| formula | theory | remark | conduction-band offset (film minus the substrate) [eV] |
|---|---|---|---|
| CaPtO3(010) (Cmcm)/ThO2(111) (Fm-3m) heterojunction | ML-r2SCAN+rVV10 with HSE06 band edges | - | -1.75 |
| In2Si2O7(010) (C2/m)/CdP2(100) (Pna21) heterojunction, fit 2 | ML-r2SCAN+rVV10 with HSE06 band edges | - | -0.14 |
| C2/m Sb2AsS2(20-1) on Cmcm TlI(010) | ML-r2SCAN+rVV10 with HSE06 band edges | - | -0.71 |
| I4/mmm Dy2O2Te(103) on Pmc21 ScYN2(010) [wurtzite (10-10)], fit 2 | ML-r2SCAN+rVV10 with HSE06 band edges | 4f levels left out | -0.28 |
| GaAs(100) (F-43m)/Cu2WS4(001) (I-42m) heterojunction | ML-r2SCAN+rVV10 with HSE06 band edges | - | 0.95 |
| Pnma LaInO3(100) on Pm-3m LaAlO3(110), fit 2 | ML-r2SCAN+rVV10 with HSE06 band edges | - | -0.54 |
| MoS2(0001) (R3m)/Si(110) (Fd-3m) heterojunction, fit 3 | ML-r2SCAN+rVV10 with HSE06 band edges | - | 0.31 |
| WSe2(0001) (P63/mmc)/HfS3(001) (P21/m) heterojunction | ML-r2SCAN+rVV10 with HSE06 band edges | - | 0.95 |
| Pb2ZrTiO6(110) (I4mm) [perovskite (100)]/B(10-11) (R-3m) heterojunction | ML-r2SCAN+rVV10 with HSE06 band edges | - | -1.28 |
| KCl(110) (Fm-3m)/RbH(110) (Fm-3m) heterojunction, fit 2 | ML-r2SCAN+rVV10 with HSE06 band edges | - | -0.01 |
| F-43m ZnSe(100) on Fm-3m KI(110) | ML-r2SCAN+rVV10 with HSE06 band edges | - | -1.16 |
| RbNdSe2(0001) (R-3m)/BaSe(100) (Fm-3m) heterojunction | ML-r2SCAN+rVV10 with HSE06 band edges | 4f levels left out | 1.99 |
| Al2O3(0001) (R-3c)/LiCl(100) (Fm-3m) heterojunction | ML-r2SCAN+rVV10 with HSE06 band edges | - | 0.14 |
| As2Te3(001) (C2/m)/AlAs(110) (F-43m) heterojunction | ML-r2SCAN+rVV10 with HSE06 band edges | - | -0.79 |
| Ca4As2O(001) (I4/mmm)/NiBr2(0001) (R-3m) heterojunction | ML-r2SCAN+rVV10 with HSE06 band edges | - | 0.69 |
| ZnSiAs2(110) (I-42d)/CuInS2(101) (I-42d) heterojunction | ML-r2SCAN+rVV10 with HSE06 band edges | - | 0.91 |
| Cmcm InI(010) on F-43m ZnSe(110) | ML-r2SCAN+rVV10 with HSE06 band edges | - | 0.04 |
| La2Si2O7(011) (P21/c)/BaZnOS(010) (Cmcm) heterojunction | ML-r2SCAN+rVV10 with HSE06 band edges | - | 2.68 |
| Pmc21 AlGaN2(100) [wurtzite (11-20)] on C2/m Zn2V2O7(110) | ML-r2SCAN+rVV10 with HSE06 band edges | - | 2.44 |
| Sr2ZnN2(001) (I4/mmm)/Pr2O2Se(0001) (P-3m1) heterojunction | ML-r2SCAN+rVV10 with HSE06 band edges | 4f levels left out | -0.65 |
| CuScS2(11-20) (P3m1)/SnNb2O6(100) (C2/c) heterojunction | ML-r2SCAN+rVV10 with HSE06 band edges | - | 0.41 |
| ZrSe3(001) (P21/m)/MoSe2(0001) (P63/mmc) heterojunction | ML-r2SCAN+rVV10 with HSE06 band edges | - | -0.86 |
| NaI(100) (Fm-3m)/Si(110) (Fd-3m) heterojunction, fit 2 | ML-r2SCAN+rVV10 with HSE06 band edges | - | 1.46 |
| ZnAl2O4(110) (Fd-3m)/LaOS(201) (Cmce) heterojunction | ML-r2SCAN+rVV10 with HSE06 band edges | - | 0.73 |